Estimates for ideal, clean interfaces

According to ML-r2SCAN+rVV10, a film of monoclinic bismuth vanadate (110) on hexagonal gallium nitride (10-10) has a work of separation of 1 J/m^2.

According to ML-r2SCAN+rVV10, P63/mmc Ru(10-11) on R-3m ScAlCO(10-11) (remark: this method failed a lab check: work of separation) has a work of separation of 2.78 J/m^2.

According to ML-r2SCAN+rVV10, a film of hexagonal LaCu<sub>2</sub>(10-10) on tetragonal Cu<sub>2</sub>CdSiTe<sub>4</sub>(110) (remark: this method failed a lab check: work of separation) has a work of separation of 2.03 J/m^2.

At the ML-r2SCAN+rVV10 level, a film of hexagonal pentatitanium trisilicide (10-10) on cubic niobium(110) shows a work of separation of 4.23 J/m^2.

At the ML-r2SCAN+rVV10 level, a film of cubic copper(100) on trigonal tantalum hemicarbide (10-10) shows a work of separation of 4.39 J/m^2.

According to ML-r2SCAN+rVV10, a film of hexagonal zirconium(10-11) on orthorhombic BaPdS<sub>2</sub>(110) (remark: this method failed a lab check: work of separation) has a work of separation of 3.19 J/m^2.

According to ML-r2SCAN+rVV10, P3121 BeF2(01-11) on Fm-3m Na2S(110) has a work of separation of 1.33 J/m^2.

At the ML-r2SCAN+rVV10 level, a film of cubic LaMg(110) on orthorhombic SRO(010) shows a work of separation of 4.1 J/m^2.

According to ML-r2SCAN+rVV10, a film of orthorhombic palladium tetrafluoride (010) on trigonal Hf<sub>2</sub>N<sub>2</sub>S(01-11) has a work of separation of 2.08 J/m^2.

According to ML-r2SCAN+rVV10, a film of orthorhombic zirconium pentatelluride (010) on monoclinic Ga<sub>4</sub>GeO<sub>8</sub>(001) (remark: this method failed a lab check: work of separation) has a work of separation of 0.26 J/m^2.

At the ML-r2SCAN+rVV10 level, the CuAu(101)–Si-terminated W5Si3-type pentamolybdenum trisilicide (110) interface (remark: this method has passed no lab check, and failed one on pairs that react) shows a work of separation of 2.55 J/m^2.

According to ML-r2SCAN+rVV10, a film of cubic copper(111) on cubic zinc sulfide (100) (remark: this method failed a lab check: work of separation) has a work of separation of 1.39 J/m^2.

At the ML-r2SCAN+rVV10 level, a film of hexagonal holmium(10-10) on cubic lithium chloride (100) (remark: this method failed a lab check: work of separation) shows a work of separation of 0.48 J/m^2.

According to ML-r2SCAN+rVV10, P63mc Ru7B3(0001) on F-43m AlP(111)A (remark: this method failed a lab check: work of separation) has a work of separation of 3.72 J/m^2.

According to ML-r2SCAN+rVV10, a film of hexagonal tungsten diselenide (0001) on tetragonal lanthanum oxybromide (001) has a work of separation of 0.24 J/m^2.

At the ML-r2SCAN+rVV10 level, a film of hexagonal rhenium(10-11) on monoclinic molybdenum dioxide (100) shows a work of separation of 2.81 J/m^2.

According to ML-r2SCAN+rVV10, a film of cubic Co<sub>2</sub>MnSi(211) on trigonal Rb<sub>2</sub>PtC<sub>2</sub>(10-10) (remark: this method failed a lab check: work of separation) has a work of separation of 0.55 J/m^2.

According to ML-r2SCAN+rVV10, the thallium(0001)–MgB-terminated aluminium diboride-type magnesium diboride (10−14) interface (remark: this method has passed no lab check, and failed one on pairs that react) has a work of separation of 1.3 J/m^2.

According to ML-r2SCAN+rVV10, a film of hexagonal molybdenum phosphide (0001) on trigonal gallium phosphate (0001) (remark: this method failed a lab check: work of separation) has a work of separation of 2.68 J/m^2.

At the ML-r2SCAN+rVV10 level, a film of rhombohedral magnesium titanate (0001) on cubic magnesium sulfide (100) shows a work of separation of 0.61 J/m^2.

According to ML-r2SCAN+rVV10, a film of cubic niobium(110) on orthorhombic Ca<sub>3</sub>GeO(011) (remark: this method failed a lab check: work of separation) has a work of separation of 2.34 J/m^2.

According to ML-r2SCAN+rVV10, a film of orthorhombic Y<sub>3</sub>Ge<sub>4</sub>(001) on cubic MgAu(100) has a work of separation of 2.03 J/m^2.

According to ML-r2SCAN+rVV10, a film of orthorhombic AuSn<sub>4</sub>(010) on cubic palladium diantimonide (100) has a work of separation of 0.92 J/m^2.

According to ML-r2SCAN+rVV10, a film of tetragonal Hf<sub>3</sub>Te<sub>2</sub>(001) on hexagonal Nb<sub>3</sub>Se<sub>4</sub>(10-10) has a work of separation of 0.75 J/m^2.

According to ML-r2SCAN+rVV10, a film of cubic TiW(110) [bcc (110)] on cubic LaCd(110) has a work of separation of 2.64 J/m^2.

At the ML-r2SCAN+rVV10 level, the calcium(001)–MnP-type nickel germanide (111) interface (remark: this method has passed no lab check, and failed one on pairs that react) shows a work of separation of 2.19 J/m^2.

According to ML-r2SCAN+rVV10, a film of monoclinic niobium diantimonide (001) on hexagonal lithium phosphide (10-10) (remark: this method failed a lab check: work of separation) has a work of separation of 1.09 J/m^2.

At the ML-r2SCAN+rVV10 level, a film of cubic ScAuSn(100) on rhombohedral copper gallium oxide (01-12) shows a work of separation of 1.19 J/m^2.

According to ML-r2SCAN+rVV10, a film of hexagonal tungsten mononitride (0001) on tetragonal tin(100) has a work of separation of 3.24 J/m^2.

According to ML-r2SCAN+rVV10, a film of cubic bismuth iridate (111) on hexagonal CaAgAs(10-10) (remark: this method failed a lab check: work of separation) has a work of separation of 1.82 J/m^2.

According to ML-r2SCAN+rVV10, Pmc21 AlInN2(010) [wurtzite (10-10)] on I41/a CaZnF4(112) has a work of separation of 1.12 J/m^2.

At the ML-r2SCAN+rVV10 level, a film of tetragonal germanium dioxide (110) on rhombohedral cesium germanium iodide (11-20) shows a work of separation of 0.4 J/m^2.